1. Sn–In–Ga–Zn–O glass (16.9 at.% Sn, 9.4 at.% In, 7.1 at.% Ga, 4.1 at.% Zn and 62.5 at.% O): ML-r2SCAN (remark: a learned potential made the glass) static dielectric constant 14.6
2. B–Nb–Sr–O glass (24 at.% B, 8 at.% Nb, 6.1 at.% Sr and 62 at.% O): ML-r2SCAN (remark: a learned potential made the glass) static dielectric constant 8.7